Neural-network predictions (not calculations)

When P4/mmm CoPt(001) on R-3c Ga2O3(01-12) is calculated with ML-r2SCAN+rVV10 with HSE06 band edges (remark: this method failed a lab check), the hole barrier is 3.60 eV. We ran ML-r2SCAN+rVV10 with HSE06 band edges on an Al (100) (Fm3̄m) contact to Gd₂O₃ (110) (Ia3̄) (remark: this method failed a lab check; 4f levels left out) and found that its hole barrier is 4.23 eV. We ran ML-r2SCAN+rVV10 with HSE06 band edges on a Ti (101̄0) (P6₃/mmc) contact to Ag₂GeS₃ (110) (Cmc2₁) (remark: this method failed a lab check) and found that its hole barrier is 1.22 eV. When a NiS (022̄1) (R3m) contact to Ca₃SiO (100) (Pnma) is calculated with ML-r2SCAN+rVV10 with HSE06 band edges (remark: this method failed a lab check), the hole barrier is -0.27 eV. When an Ir (110) (Fm3̄m) contact to BP (111)A (F4̄3m), lattice match 3 is calculated with ML-r2SCAN+rVV10 with HSE06 band edges (remark: this method failed a lab check), the hole barrier is 0.82 eV. We ran ML-r2SCAN+rVV10 with HSE06 band edges on a PdSi (011) (Pnma) contact to HfO₂ (100) (P4₂/nmc), lattice match 3 (remark: this method failed a lab check) and found that its hole barrier is 4.23 eV. We ran ML-r2SCAN+rVV10 with HSE06 band edges on Fm-3m Al(111) on R-3m SrUO4(01-12) (remark: this method failed a lab check) and found that its hole barrier is 2.89 eV. When an Ag₃Sn (001) (Pmmn) contact to LaN (100) (Fm3̄m) is calculated with ML-r2SCAN+rVV10 with HSE06 band edges (remark: this method failed a lab check), the hole barrier is 0.93 eV. We ran ML-r2SCAN+rVV10 with HSE06 band edges on C2/m Pt3Si(10-1) on Pn-3m SiC2N4(110) (remark: this method failed a lab check) and found that its hole barrier is 2.17 eV. When a NiAs (101̄0) (P6₃/mmc) contact to Se (101̄0) (P3₁21) is calculated with ML-r2SCAN+rVV10 with HSE06 band edges (remark: this method failed a lab check), the hole barrier is 0.63 eV. We ran ML-r2SCAN+rVV10 with HSE06 band edges on a Cd (0001) (P6₃/mmc) contact to ZrSiO₄ (110) (I4₁/amd) (remark: this method failed a lab check) and found that its hole barrier is 5.31 eV. When a Ti₂AlC (0001) (P6₃/mmc) contact to Cu₂CdSiS₄ (010) (Pmn2₁) is calculated with ML-r2SCAN+rVV10 with HSE06 band edges (remark: this method failed a lab check), the hole barrier is 1.29 eV. We ran ML-r2SCAN+rVV10 with HSE06 band edges on Cmcm HfGe2(010) on Fm-3m Cs2ZrCl6(110), fit 2 (remark: this method failed a lab check) and found that its hole barrier is 4.39 eV. We ran ML-r2SCAN+rVV10 with HSE06 band edges on C2/m Pt3Si(110) on Cmcm NaAlF4(010) (remark: this method failed a lab check) and found that its hole barrier is 5.28 eV. When a Ti₃InN (100) (Pm3̄m) contact to SnSe (010) (Cmcm) is calculated with ML-r2SCAN+rVV10 with HSE06 band edges (remark: this method failed a lab check), the hole barrier is 0.52 eV. When Fm-3m Pt(100) on Fm-3m PbS(100), fit 3 is calculated with ML-r2SCAN+rVV10 with HSE06 band edges (remark: this method failed a lab check), the hole barrier is 0.37 eV. When a ZrTe₅ (021) (Cmcm) contact to SrO (100) (Fm3̄m) is calculated with ML-r2SCAN+rVV10 with HSE06 band edges (remark: this method failed a lab check), the hole barrier is 1.15 eV. When Fm-3m YH2(111) on R-3m Bi2Te2Se(0001) is calculated with ML-r2SCAN+rVV10 with HSE06 band edges (remark: this method failed a lab check), the hole barrier is 1.09 eV. We ran ML-r2SCAN+rVV10 with HSE06 band edges on a TaAs (103) (I4₁md) contact to Ca₃GeO (121) (Imma) (remark: this method failed a lab check) and found that its hole barrier is -0.20 eV. When a RuAl (111) (Pm3̄m) contact to ZnGeAs₂ (100) (I4̄2d) is calculated with ML-r2SCAN+rVV10 with HSE06 band edges (remark: this method failed a lab check), the hole barrier is 0.42 eV. We ran ML-r2SCAN+rVV10 with HSE06 band edges on an Ag (100) (Fm3̄m) contact to ZnAl₂O₄ (110) (Fd3̄m), lattice match 4 (remark: this method failed a lab check) and found that its hole barrier is 3.83 eV. We ran ML-r2SCAN+rVV10 with HSE06 band edges on Fm-3m TaC(100) on I41/amd HfSiO4(110) (remark: this method failed a lab check) and found that its hole barrier is 5.44 eV. When a ZrTe (112̄0) (P6̄m2) contact to Sb₂TeSe₂ (0001) (R3m) is calculated with ML-r2SCAN+rVV10 with HSE06 band edges (remark: this method failed a lab check), the hole barrier is 0.67 eV. When a Ni₅Ge₃ (100) (C2) contact to ThO₂ (110) (Fm3̄m) is calculated with ML-r2SCAN+rVV10 with HSE06 band edges (remark: this method failed a lab check), the hole barrier is 3.34 eV.